Surrogate-model predictions

## monoclinic ZrO2 (P21/c), vacancy of O next to interstitial C
ML-estimated HSE06 results
association energy for (Vac_O-C_i)[4+] from Vac_O[2+] + C_i[2+] (> 0 is attractive): 0.58 eV

## wurtzite AlN (P63mc), vacancy of Al next to interstitial Mn
surrogate HSE06 results
association energy for (Vac_Al-Mn_i)[3+] from Vac_Al[+] + Mn_i[2+] (> 0 is attractive): 3.72 eV

## polar orthorhombic HfO2 (Pca2_1), nearest-neighbor Ag_Hf–Sc_Hf pair
ML-estimated HSE06 results
association energy for Fermi level at the host's own trapped hole's level (> 0 is attractive): 0.51 eV

## hexagonal La2O3 (P-3m1), La on O's site next to Ti on La's site
ML-estimated HSE06 results
association energy for (La_O-Ti_La)[0] from La_O[-] + Ti_La[+] (> 0 is attractive): 1.91 eV